Output of a DFT surrogate for materials that may not exist

La2Ir2Al3 in C2/m by ML-r2SCAN meta-GGA -> enthalpy of formation -0.87 eV per atom
aluminum in Fm-3m, single vanadium impurity atom by ML-r2SCAN meta-GGA -> enthalpy of solution from the pure element -0.74 eV